Predictions of a model fitted to DFT for possibly hypothetical materials (not calculations).

rhombohedral TiAs4W2S8O6 (#148) | ML-r2SCAN+rVV10 | κ_L (avg., isotopically pure, 300 K, r2SCAN-BTE) 2.88 W/m·K
monoclinic LiVF5·H2O (#5), for T = 300 K | ML-r2SCAN+U | κ_L (isotopically pure) 1.98 W/m·K
cubic IrSbS (#198), for T = 300 K | ML-DFT (r2SCAN) | κ_L (isotopically pure) 23.8 W/m·K
La2NdTe3O12F3 (P-1), at 300 K | ML-DFT (r2SCAN) | κ_L (isotopically pure) 1.85 W/m·K
monoclinic Li3RuO4 (#13), for T = 300 K | ML-DFT (r2SCAN) | κ_L (isotopically pure) 3.9 W/m·K
monoclinic Nd(OH)2Br (#11), for T = 300 K | ML-DFT (r2SCAN) | κ_L (isotopically pure) 3.5 W/m·K
rhombohedral KNdMg4S6 (#166), temperature: 300 | ML-DFT (r2SCAN) | κ_L (avg., isotopically pure, 300 K, r2SCAN-BTE) 7.5 W/m·K
monoclinic Sb3O4Cl (#13), for T = 300 K | ML-DFT (r2SCAN) | κ_L (isotopically pure) 1.20 W/m·K